Values estimated by a neural network for possibly hypothetical materials:

crystal  space group  method  plasma frequency ωp [eV]
Np₅Ni₂Te₂  No. 64  ML-r2SCAN+rVV10  1.31
Ca₄RhAg₂  No. 166  ML-DFT-r2SCAN  3.26